# Estimates from a network trained on simulations for known or invented materials

With ML-r2SCAN, we obtain for TiRuSi (space group Cm) a vibrational Helmholtz free energy at 1000 K of -282 meV atom⁻¹.

With ML-r2SCAN, we obtain for O₆RuTi₂ (space group #31) a vibrational Helmholtz free energy at 1000 K of -182 meV atom⁻¹.

Calculations on B₃O₁₃PaW₂ (space group #14) with ML-r²SCAN+rVV10 yield a vibrational Helmholtz free energy at 1000 K of -156 meV atom⁻¹.

With ML-r2SCAN, we obtain for Cd₁₀F₂₅HK₆O (space group #1) a vibrational Helmholtz free energy at 1000 K of -345 meV atom⁻¹.

Calculations on C₃H₆CsO₇P (space group #2) with ML-r²SCAN+rVV10 yield a vibrational Helmholtz free energy at 1000 K of -39 meV atom⁻¹.

Calculations on AgAlF₆In (space group #149) with ML-r2SCAN yield a vibrational Helmholtz free energy at 1000 K of -317 meV atom⁻¹.

With ML-r2SCAN, we obtain for NaPr(SO4)2 (space group P-1) a vibrational Helmholtz free energy at 1000 K of -181 meV atom⁻¹.

With ML-r2SCAN, we obtain for CdLa2ZnS5 (space group Cm) a vibrational Helmholtz free energy at 1000 K of -399 meV atom⁻¹.

With ML-r²SCAN+U, we obtain for GeMnNi₂O₆ (space group #227) a vibrational Helmholtz free energy at 1000 K of -171 meV atom⁻¹.

Calculations on Cs2PbZn2S4 (space group C2/m) with ML-r²SCAN+rVV10 yield a vibrational Helmholtz free energy at 1000 K of -471 meV atom⁻¹.

Calculations on KNb₂O₆Sr (space group #225) with ML-r2SCAN yield a vibrational Helmholtz free energy at 1000 K of -245 meV atom⁻¹.

Calculations on CaCu₂O₄Ti (space group #13) with ML-r2SCAN yield a vibrational Helmholtz free energy at 1000 K of -254 meV atom⁻¹.

With ML-r²SCAN+rVV10, we obtain for Al₄As₂Sc₂Se₃Te₃ (space group #156) a vibrational Helmholtz free energy at 1000 K of -385 meV atom⁻¹.

Calculations on Mn₇O₂₄Si₃Ti₂Zn₃ (space group #166) with ML-r²SCAN+U yield a vibrational Helmholtz free energy at 1000 K of -174 meV atom⁻¹.

Calculations on La₂NiO₆Si (space group #148) with ML-r²SCAN+U yield a vibrational Helmholtz free energy at 1000 K of -218 meV atom⁻¹.

With ML-r2SCAN, we obtain for Al₄Ba₃Ca₉F₄O₁₆ (space group #89) a vibrational Helmholtz free energy at 1000 K of -238 meV atom⁻¹.

Calculations on MgMn₃Se₄ (space group #215) with ML-r²SCAN+rVV10 yield a vibrational Helmholtz free energy at 1000 K of -422 meV atom⁻¹.

With ML-r2SCAN, we obtain for Ca₂Hf₃O₈ (space group #12) a vibrational Helmholtz free energy at 1000 K of -228 meV atom⁻¹.

Calculations on Ge₇P₁₂Sr (space group #148) with ML-r2SCAN yield a vibrational Helmholtz free energy at 1000 K of -323 meV atom⁻¹.

With ML-r2SCAN, we obtain for GeO₇Ta₂ (space group #131) a vibrational Helmholtz free energy at 1000 K of -196 meV atom⁻¹.

Calculations on Eu5Ru2Se12 (space group C2/m) with ML-r2SCAN yield a vibrational Helmholtz free energy at 1000 K of -461 meV atom⁻¹.

Calculations on Ba₃STe₂ (space group #164) with ML-r²SCAN+rVV10 yield a vibrational Helmholtz free energy at 1000 K of -533 meV atom⁻¹.

With ML-r²SCAN+rVV10, we obtain for AgAlHfSe₄ (space group #82) a vibrational Helmholtz free energy at 1000 K of -454 meV atom⁻¹.

Calculations on SrDyAgTe3 (space group R3) with ML-r2SCAN yield a vibrational Helmholtz free energy at 1000 K of -548 meV atom⁻¹.